## La₂NbCsO₆ (Pmn2₁), (120)-oriented surface, from the bulk band edges
ML-DFT-HSE06 results
ionization potential (IP): 5.7 eV

## SrZrO3 (Imma), (001) surface, from the bulk band edges
ML-DFT-HSE06 results
ionization potential (IP): 6.9 eV

## Sr3Ge4P6 (P21/m), (10-1) surface, from the bulk band edges
ML-DFT-r2SCAN results
ionization potential (IP): 3.3 eV

## SnPbO₃ (Pnma), (001)-oriented surface, from the bulk band edges
ML-DFT-HSE06 results
ionization potential (IP): 6.0 eV

## Cr₅LiSi₈O₂₄ (P1̄), (010)-oriented surface, from the bulk band edges
ML-r²SCAN+U results
ionization potential (IP): 6.4 eV

## MgLu₂₁Y₂La₇S₄₆ (P1), (010)-oriented surface, from the bulk band edges
ML-DFT-HSE06 results
ionization potential (IP): 6.2 eV

## W₃Se₂S₁₄ (P1), (2̄43)-oriented surface, from the bulk band edges
ML-DFT-r2SCAN results
ionization potential (IP): 5.5 eV

## Cs3BiBr6 (P42/m), (111) surface, from the bulk band edges
ML-DFT-HSE06 results
ionization potential (IP): 6.5 eV

## SiTe₂ (Fdd2), (110)-oriented surface, from the bulk band edges
ML-DFT-r2SCAN results
ionization potential (IP): 5.6 eV

## Ta₂O₉ (P1̄), (11̄0)-oriented surface, from the bulk band edges
ML-r²SCAN+rVV10 results
ionization potential (IP): 7.3 eV

## Fe₄Si₅SeO₁₈ (C2/c), (241)-oriented surface, from the bulk band edges
ML-DFT-HSE06 results
ionization potential (IP): 8.2 eV

## W₃Te₂S₄ (C2/c), (130)-oriented surface, from the bulk band edges
ML-DFT-HSE06 results
ionization potential (IP): 5.1 eV

## Mg₃Sr₂S₅ (I4/mmm), (111)-oriented surface, from the bulk band edges
ML-r²SCAN+rVV10 results
ionization potential (IP): 4.8 eV

## PuLa₂O₆ (Immm), (012)-oriented surface, from the bulk band edges
ML-DFT-HSE06 results
ionization potential (IP): 6.5 eV

## BaAu2O4 (I41/a), (101) surface, from the bulk band edges
ML-DFT-r2SCAN results
ionization potential (IP): 4.5 eV

## C₅H₉N₂O₄P (P2₁), (101̄)-oriented surface, from the bulk band edges
ML-DFT-HSE06 results
ionization potential (IP): 6.8 eV

## BeMgSe₂ (P4̄2₁m), (102)-oriented surface, from the bulk band edges
ML-DFT-HSE06 results
ionization potential (IP): 6.5 eV

## RhYO₃ (Pnma), (100)-oriented surface, from the bulk band edges
ML-DFT-HSE06 results
ionization potential (IP): 5.6 eV

## PdNaKF₆ (P312), (0001)-oriented surface, from the bulk band edges
ML-DFT-r2SCAN results
ionization potential (IP): 7.1 eV

## Zn2(InO3)F (R-3c), (0001) surface, from the bulk band edges
ML-DFT-r2SCAN results
ionization potential (IP): 7.8 eV

## C17H19IrOS (P-1), (102) surface, from the bulk band edges
ML-DFT-r2SCAN results
ionization potential (IP): 4.8 eV

## LiPdS₂O₈ (C2/m), (111̄)-oriented surface, from the bulk band edges
ML-DFT-r2SCAN results
ionization potential (IP): 8.1 eV

## WSc₂N₄ (P2/c), (001)-oriented surface, from the bulk band edges
ML-DFT-HSE06 results
ionization potential (IP): 6.2 eV

## NiCdSe₂O₈ (P3̄m1), (0001)-oriented surface, from the bulk band edges
ML-DFT-HSE06 results
ionization potential (IP): 8.1 eV

## CsTe₃O₆F (R3), (21̄1̄3)-oriented surface, from the bulk band edges
ML-DFT-HSE06 results
ionization potential (IP): 6.7 eV

## VMgRbBr₆ (C2), (110)-oriented surface, from the bulk band edges
ML-DFT-HSE06 results
ionization potential (IP): 7.2 eV

## ErPr₃O₆ (R3̄), (101̄1)-oriented surface, from the bulk band edges
ML-DFT-HSE06 results
remark: 4f levels left out
ionization potential (IP): 5.6 eV

## FeGa2Se4 (I-4), (001) surface, from the bulk band edges
ML-DFT-HSE06 results
ionization potential (IP): 6.3 eV

## Y₂O₂CN₂ (P3̄m1), (0001)-oriented surface, from the bulk band edges
ML-DFT-HSE06 results
ionization potential (IP): 6.7 eV

## C₆H₄N₂O₇U (C2), (223)-oriented surface, from the bulk band edges
ML-r²SCAN+rVV10 results
ionization potential (IP): 7.4 eV

## InBa₂NaO₄ (P2₁/c), (101̄)-oriented surface, from the bulk band edges
ML-DFT-HSE06 results
ionization potential (IP): 4.7 eV

## TaKS₄ (P3₁), (101̄1)-oriented surface, from the bulk band edges
ML-r²SCAN+rVV10 results
ionization potential (IP): 5.0 eV